Estimated by a model fitted to DFT

According to ML-predicted DFT (r2SCAN), Ta migration by the interstitial mechanism in YF3 (space group Pnma) (orthorhombic, charge +2) has a migration barrier of 1.93 eV.
At the ML-estimated DFT (r2SCAN) level, Li migration by the interstitial mechanism in InGaAs2 (space group P-4m2) (ordered zinc-blende, charge +1) shows a migration barrier of 0.47 eV.
At the estimated hybrid DFT (HSE06) level, Cu migration by the vacancy mechanism in In2O3 (space group Ia-3) (bixbyite, on In's site, paired with a vacancy of In, charge -4) shows a migration barrier of 1.92 eV.
At the ML-predicted DFT (r2SCAN) level, Ti migration by the interstitial mechanism in ZrO2 (space group P42/nmc) (tetragonal, charge +4) shows a migration barrier of 2.51 eV.
According to surrogate hybrid DFT (HSE06), Ge interstitial migration in tungsten disulphide (WS<sub>2</sub>) (space group P6<sub>3</sub>/mmc) (bulk 2H, net charge 0) has a migration barrier of 0.95 eV.
According to ML-estimated hybrid DFT (HSE06), V<sub>O</sub>-mediated N<sub>O</sub> diffusion in hafnia (HfO<sub>2</sub>) (space group Pca2<sub>1</sub>) (polar orthorhombic, singly negative) has a migration barrier of 2.98 eV.
According to ML-estimated DFT (r2SCAN), Si interstitial migration in yttrium oxyfluoride (YOF) (space group R-3m) (rhombohedral, doubly negative) has a migration barrier of 1.61 eV.
According to ML-DFT (r2SCAN), Cu interstitial migration in silicon dioxide (SiO<sub>2</sub>) (space group P3<sub>2</sub>21) (α-quartz, net charge 0) has a migration barrier of 0.13 eV.
At the ML-estimated hybrid DFT (HSE06) level, S interstitial migration in zirconium orthosilicate (ZrSiO<sub>4</sub>) (space group I4<sub>1</sub>/amd) (zircon-type, doubly negative) shows a migration barrier of 0.34 eV.
At the ML-estimated hybrid DFT (HSE06) level, N interstitial migration in LAO (LaAlO<sub>3</sub>) (space group R-3c) (rhombohedral, net charge +5) shows a migration barrier of 2.22 eV.
At the ML-predicted DFT (r2SCAN) level, Ta interstitial migration in gallium antimonide (GaSb) (doubly positive) shows a migration barrier of 1.52 eV.
According to ML-estimated DFT (r2SCAN), Cr interstitial migration in silicon carbide (SiC) (space group F-43m) (3C, triply positive) has a migration barrier of 3.31 eV.
According to ML-estimated hybrid DFT (HSE06), W migration by the interstitial mechanism in GeO2 (space group P3121) (α-quartz, charge 0) has a migration barrier of 1.74 eV.
At the ML-predicted DFT (r2SCAN) level, Hf interstitial migration in carbon (C) (space group Fd-3m) (diamond-cubic, doubly positive) shows a migration barrier of 3.04 eV.
At the ML-DFT (r2SCAN) level, Cr interstitial migration in silicon (Si) (doubly positive) shows a migration barrier of 0.86 eV.
At the ML-predicted DFT (r2SCAN) level, Zn migration by the interstitial mechanism in Al2O3 (space group R-3c) (corundum, charge 0) shows a migration barrier of 1.44 eV.